Formula	Functional	Remark	Tensile modulus [GPa]
amorphous titanium hafnium silicon oxide (Hf/(Ti+Hf+Si) = 0.38, Si/(Ti+Hf+Si) = 0.24)	ML-r2SCAN+rVV10	a learned potential made the glass	111
amorphous Ge–As–Se (29 at.% Ge, 31 at.% As and 40 at.% Se)	ML-r2SCAN+rVV10	a learned potential made the glass	25.6
amorphous Co61B39 oxide	ML-r2SCAN+rVV10	a learned potential made the glass	78
amorphous Ga–Sb–P–Te (9 at.% Ga, 52 at.% Sb, 7 at.% P and 32 at.% Te)	ML-r2SCAN+rVV10	a learned potential made the glass	28.3